{"compound": "Sb(0001) on Y-ended YB2(11−21) (aluminium diboride structure)", "method": "ML-r2SCAN+rVV10", "remark": "this method failed a lab check", "work of separation (WoS) [J/m2]": 1.4}
{"compound": "monoclinic LaYSiO5", "space_group": "P2_1/c", "method": "ML-DFT (r2SCAN)", "rigidity modulus [GPa]": 55}
{"compound": "Pd6InAl", "space_group": "P4/mmm", "method": "ML-hybrid DFT (HSE06)", "predicted Eg [eV]": 0.0}
{"compound": "W2B on AlGaSb2(001)", "method": "ML-r2SCAN with HSE06 band edges", "remark": "this method failed a lab check", "barrier height ΦBn [eV]": 0.5}
{"compound": "orthorhombic ZnSnP2", "space_group": "Pmn2_1", "system": "(120) surface plane, from the bulk band edges", "method": "ML-r2SCAN+rVV10", "VBM depth below vacuum [eV]": 5.1}
{"compound": "GdFe2S4", "space_group": "C2/c", "method": "ML-DFT (r2SCAN)", "direction-averaged coefficient of linear thermal expansion (CLTE) at room temperature [ppm/°C]": 10}
{"compound": "Al0.875Ga0.125P0.8125Sb0.1875/GaAs0.875P0.125 on GaAs(001)", "method": "ML-HSE06 + SOC", "remark": "this method failed a lab check", "band offset CBM(GaAs0.875P0.125) − CBM(Al0.875Ga0.125P0.8125Sb0.1875) [eV]": 0.2}
{"compound": "cubic Tb5Mg24", "space_group": "I-43m", "method": "ML-DFT (r2SCAN)", "ωp [eV]": 2.5}
{"compound": "NbNi3/N-terminated diamond (110)", "method": "ML-DFT (r2SCAN)", "interface energy E_int [J/m2]": 5.0}
{"compound": "Pr3Sc3Si2Br10", "space_group": "Cm", "method": "ML-hybrid DFT (HSE06)", "remark": "4f levels left out", "predicted Eg [eV]": 0.8}
{"compound": "Cu (001)/cuprite-structured Cu2O (111)", "method": "ML-r2SCAN+rVV10 with HSE06 band edges", "barrier height ΦBn [eV]": 1.0}
{"compound": "monoclinic LuNbO4", "space_group": "C2/c", "system": "zirconium dopant on a niobium site", "method": "an ML model of the study of a defect (r2SCAN, against HSE06's band edges, with one trapped carrier's self-interaction removed)", "remark": "further charges may be stable", "ΔHf of the defect at EF = E_VBM + Eg/2 in its most favorable growth limit [eV]": -0.4}
{"compound": "tetragonal V2Mg5GaB2", "space_group": "P4/mbm", "system": "vacancy-mediated boron self-diffusion, path: the easiest", "method": "ML-r2SCAN on a learned potential's paths", "Em [eV]": 2.0}
{"compound": "cubic ScNi2Si", "space_group": "Fm-3m", "system": "pair of Ni_Sc and Sc_Ni antisite defects, charge: 0", "method": "ML-DFT (r2SCAN)", "energy cost of swapping two nearby atoms [eV]": 1.5}
{"compound": "hexagonal InOsO4", "space_group": "P6_3/mmc", "method": "ML-DFT (r2SCAN)", "me* [m_0]": 1.5}
{"compound": "Ni2Si/F-terminated diamond (111)", "method": "ML-r2SCAN with HSE06 band edges", "remark": "this method failed a lab check", "barrier height ΦBn [eV]": 0.9}